Surrogate-model predictions

| formula | theory | remark | interfacial work of separation [J/m2] |
|---|---|---|---|
| R-3m Pt2Te3(0001) on Pm-3m ScAl3(100) | ML-r2SCAN+rVV10 | - | 1.09 |
| hexagonal Tc(10-10)/cubic ZnS(100) | ML-r2SCAN+rVV10 | this method failed a lab check: work of separation | 2.5 |
| hexagonal Mg(0001)/orthorhombic Pd7Se4(010) | ML-r2SCAN+rVV10 | - | 2.54 |
| hexagonal VP(10-10)/trigonal CaMg2N2(0001) | ML-r2SCAN+rVV10 | this method failed a lab check: work of separation | 0.99 |
| hexagonal LaZn5(0001)/hexagonal Li3P(0001) | ML-r2SCAN+rVV10 | this method failed a lab check: work of separation | 1.15 |
| I4/mmm Pt2Si(112) on Pnnm CrB4(101) | ML-r2SCAN+rVV10 | - | 2.94 |
| Pm-3m TmAu(111) on P42/mnm TaO2(100) | ML-r2SCAN+rVV10 | - | 1.93 |
| Pm-3m TiRu(100) on Pm-3m ScAl3(111) | ML-r2SCAN+rVV10 | - | 4.26 |
| matlockite-type CaHBr(001)/monoclinic Ta2O5(110) | ML-r2SCAN+rVV10 | - | 0.31 |
| P21/c Mg3P2O8(011) on Fm-3m K2S(110) | ML-r2SCAN+rVV10 | - | 0.52 |
| monoclinic V2O5(001)/tetragonal YPO4(100) | ML-r2SCAN+rVV10 | - | 0.54 |
| Mo-terminated cubic perovskite-structured SrMoO3(001)/W(110) interface | ML-r2SCAN+rVV10 | this method has passed no lab check, and failed one on pairs that react | 3.18 |
| orthorhombic Cu2CdGeS4(110)/monoclinic Ba3P14(010) | ML-r2SCAN+rVV10 | - | 0.6 |
| CaCu5-type ThIr5(10-10)/monoclinic TaON(111) | ML-r2SCAN+rVV10 | this method failed a lab check: work of separation | 2.46 |
| Fm-3m Pd(110) on R-3m Bi(01-12) | ML-r2SCAN+rVV10 | - | 2.6 |
| cubic AlAs(110)/orthorhombic Ca2SnO4(010) | ML-r2SCAN+rVV10 | - | 2.18 |
| MgCu2-type YPt2(110)/antifluorite Na2O(110) | ML-r2SCAN+rVV10 | this method failed a lab check: work of separation | 1.96 |
| hexagonal Sm(0001)/cubic Nb3Sn(111) | ML-r2SCAN+rVV10 | - | 2.86 |
| cubic Lu2Ti2O7(110)/tetragonal BaTe2(112) | ML-r2SCAN+rVV10 | - | 0.73 |
| cubic PbSe(111)/orthorhombic MgB4(100) | ML-r2SCAN+rVV10 | - | 0.85 |
| tetragonal Nb5Te4(100)/hexagonal TaS2(0001) | ML-r2SCAN+rVV10 | - | 0.27 |
| marcasite-type NiSb2(010)/cubic KMgF3(100) | ML-r2SCAN+rVV10 | this method failed a lab check: work of separation | 0.23 |
| hexagonal Mg(0001)/orthorhombic Ir2Si(010) | ML-r2SCAN+rVV10 | - | 3.21 |
| Pm-3m FeRh(100) on Pmn21 WTe2(001) | ML-r2SCAN+rVV10 | - | 1.56 |
| hexagonal Dy(10-10)/trigonal SrMg2N2(10-11) | ML-r2SCAN+rVV10 | this method failed a lab check: work of separation | 1.44 |
| P4/mmm MnPd(110) on R-3m Pt2Te3(0001) | ML-r2SCAN+rVV10 | - | 1.4 |
| hexagonal LiPd(0001)/cubic LaNi2(111) | ML-r2SCAN+rVV10 | - | 2.9 |
| cubic Mo3Si(111)/hexagonal GaS(0001) | ML-r2SCAN+rVV10 | this method failed a lab check: work of separation | 1.26 |
| Al-terminated 211 MAX-structured Ti2AlN(0001)/Ca(111) interface | ML-r2SCAN+rVV10 | this method has passed no lab check, and failed one on pairs that react | 1.73 |
| hexagonal LiO(0001)/trigonal TiS2(0001) | ML-r2SCAN+rVV10 | - | 0.76 |
| P213 PdGa(100) on Pm-3m NdCd(110) | ML-r2SCAN+rVV10 | - | 2.31 |
| hexagonal close-packed Os(0001)/cubic V3Si(110) | ML-r2SCAN+rVV10 | - | 5.7 |